Machine-learning estimates, not calculations

Compound & Functional & Remark & Result \\
\hline
trigonal SiO2 (10-10) covered by B2 YAg (110) & ML-predicted r²SCAN+rVV10 & this method failed a lab check: work of separation & ideal work of separation (W_sep) 3.4 J/m² \\
chalcopyrite AgGaTe2 (110) covered by orthorhombic BaSiO3 (001) & ML-predicted r²SCAN+rVV10 & - & ideal work of separation (W_sep) 0.4 J/m² \\
Pm-3m Ba3SnO(100) on P63/mmc Mg(0001) & ML-predicted r²SCAN+rVV10 & - & ideal work of separation (W_sep) 1 J/m² \\
fcc Al (110) covered by fcc Rh (100) & ML-predicted r²SCAN+rVV10 & - & ideal work of separation (W_sep) 5.6 J/m² \\
orthorhombic BaPdS2 (110) covered by hexagonal MoC (11-20) & ML-predicted r²SCAN+rVV10 & this method failed a lab check: work of separation & ideal work of separation (W_sep) 1.7 J/m² \\
Ag (111) coating on Ta2C (0001) & ML-predicted r²SCAN+rVV10 & this method has passed no lab check, and failed one on pairs that react & separation work 3.3 J/m² \\
tetragonal Mo2B (101) covered by cubic HfN (100) & ML-predicted r²SCAN+rVV10 & - & ideal work of separation (W_sep) 3.5 J/m² \\
P63/mcm Nb5N6(10-10) on I4/mcm Ta5Si3(110) & ML-predicted r²SCAN+rVV10 & - & ideal work of separation (W_sep) 4.4 J/m² \\
P21/c Pt5Se4(001) on Cmmm Ta5B6(010) & ML-predicted r²SCAN+rVV10 & - & ideal work of separation (W_sep) 2.2 J/m² \\
TiAl (101) coating on Sc-terminated ScB2 (11−21) & ML-predicted r²SCAN+rVV10 & this method has passed no lab check, and failed one on pairs that react & separation work 2.2 J/m² \\
cubic TmAu (111) covered by pyrite-type PdAs2 (111) & ML-predicted r²SCAN+rVV10 & - & ideal work of separation (W_sep) 3 J/m² \\
cubic FeNi3 (110) covered by orthorhombic Cu2SnTe3 (010) & ML-predicted r²SCAN+rVV10 & - & ideal work of separation (W_sep) 2.3 J/m² \\
CoAl (110) coating on WO2 (111) & ML-predicted r²SCAN+rVV10 & this method has passed no lab check, and failed one on pairs that react & separation work 2.1 J/m² \\
P63/mmc Ti3Al(20-21) on Fm-3m Li2S(110) & ML-predicted r²SCAN+rVV10 & this method failed a lab check: work of separation & ideal work of separation (W_sep) 1.3 J/m² \\
trigonal Ti3O (10-10) covered by trigonal Ta2C (0001) & ML-predicted r²SCAN+rVV10 & - & ideal work of separation (W_sep) 4.2 J/m² \\
hexagonal Nb2AlC (0001) covered by hexagonal Sr (0001) & ML-predicted r²SCAN+rVV10 & - & ideal work of separation (W_sep) 2.1 J/m² \\
tetragonal BaNb4O6 (001) covered by cubic LaSe (100) & ML-predicted r²SCAN+rVV10 & - & ideal work of separation (W_sep) 2.2 J/m² \\
tetragonal AgGaSe2 (101) covered by cubic InAs (110) & ML-predicted r²SCAN+rVV10 & - & ideal work of separation (W_sep) 0.6 J/m² \\
trigonal SrZn2As2 (10-11) covered by hexagonal LaSeF (10-10) & ML-predicted r²SCAN+rVV10 & - & ideal work of separation (W_sep) 0.5 J/m² \\
Ce (111) coating on SrF2 (111) & ML-predicted r²SCAN+rVV10 & this method failed a lab check: a work of adhesion's change between two substrates & separation work 0.6 J/m² \\
orthorhombic PdF4 (110) covered by GaSe (0001) [P6_3/mmc] & ML-predicted r²SCAN+rVV10 & - & ideal work of separation (W_sep) 0.5 J/m² \\
tetragonal BaHI (001) covered by pyrochlore La2Sn2O7 (100) & ML-predicted r²SCAN+rVV10 & - & ideal work of separation (W_sep) 0.4 J/m² \\
rhombohedral PtTe (0001) covered by orthorhombic Ag3Sn (021) & ML-predicted r²SCAN+rVV10 & - & ideal work of separation (W_sep) 0.9 J/m² \\
cubic CaTe (100) covered by tetragonal Sn (110) & ML-predicted r²SCAN+rVV10 & this method failed a lab check: work of separation & ideal work of separation (W_sep) 0.4 J/m² \\
NiAl (110) coating on OsO2 (101) & ML-predicted r²SCAN+rVV10 & this method has passed no lab check, and failed one on pairs that react & separation work 2.8 J/m² \\
trigonal Ge2As2Te5 (0001) covered by tetragonal Pd4S (110) & ML-predicted r²SCAN+rVV10 & this method failed a lab check: work of separation & ideal work of separation (W_sep) 2 J/m² \\
cubic Cs2GeF6 (111) covered by MAX-phase Ti2AlN (0001) & ML-predicted r²SCAN+rVV10 & this method failed a lab check: work of separation & ideal work of separation (W_sep) 0.6 J/m² \\
P4/mbm V3B2(100) on Fm-3m Ag(111) & ML-predicted r²SCAN+rVV10 & - & ideal work of separation (W_sep) 2.8 J/m² \\
orthorhombic RbO (011) covered by orthorhombic TiGe2 (111) & ML-predicted r²SCAN+rVV10 & this method failed a lab check: work of separation & ideal work of separation (W_sep) 0.5 J/m² \\
cubic CoSi (110) covered by hexagonal Be (10-10) & ML-predicted r²SCAN+rVV10 & - & ideal work of separation (W_sep) 2.9 J/m² \\
Fm-3m Rh2P(100) on I41/amd Mo2N(101) & ML-predicted r²SCAN+rVV10 & - & ideal work of separation (W_sep) 5.3 J/m² \\
Tl(0001) on Si-ended Mo5Si3(110) (W5Si3 structure) & ML-predicted r²SCAN+rVV10 & this method has passed no lab check, and failed one on pairs that react & separation work 1.2 J/m² \\